Approximate values from a learned model (not calculations)

According to ML-r2SCAN+rVV10 with HSE06 band edges, the monolayer WSi₂N₄/NbSe₂ interface (remark: this method failed a lab check) has a φ_Bn of 2.36 eV.
According to ML-r2SCAN+rVV10 with HSE06 band edges, the monolayer SnSe/As(011̄2) interface (remark: this method failed a lab check) has a φ_Bn of 1.02 eV.
At the ML-r2SCAN+rVV10 with HSE06 band edges level, monolayer α-In2Se3 (tetrahedral In down) on Co(0001) (remark: this method failed a lab check) shows a φ_Bn of 0.14 eV.
According to ML-r2SCAN+rVV10 with HSE06 band edges, monolayer PbI2 on Co(10-10) (remark: this method failed a lab check) has a φ_Bn of -0.10 eV.
According to ML-r2SCAN+rVV10 with HSE06 band edges, the monolayer GaTe/Pt₃Sn(111) interface (remark: this method failed a lab check) has a φ_Bn of 0.75 eV.
At the ML-r2SCAN+rVV10 with HSE06 band edges level, monolayer GaS on ZrSiTe (remark: this method failed a lab check) shows a φ_Bn of 1.33 eV.
At the ML-r2SCAN+rVV10 with HSE06 band edges level, the monolayer SnS/ZrSiSe interface (remark: this method failed a lab check) shows a φ_Bn of 1.71 eV.
According to ML-r2SCAN+rVV10 with HSE06 band edges, monolayer GaTe on Y(10-10) (remark: this method failed a lab check) has a φ_Bn of 1.23 eV.
At the ML-r2SCAN+rVV10 with HSE06 band edges level, monolayer PdS2 on Cu(111) (remark: this method failed a lab check) shows a φ_Bn of 0.58 eV.
At the ML-r2SCAN+rVV10 with HSE06 band edges level, the monolayer WSSe (S side down)/Ru(101̄1) interface (remark: this method failed a lab check) shows a φ_Bn of 0.74 eV.
At the ML-r2SCAN+rVV10 with HSE06 band edges level, the monolayer HfS₂/ZrC(100) interface (remark: this method failed a lab check) shows a φ_Bn of 0.22 eV.
At the ML-r2SCAN+rVV10 with HSE06 band edges level, the monolayer WSi₂N₄/Co(101̄0) interface (remark: this method failed a lab check) shows a φ_Bn of 0.54 eV.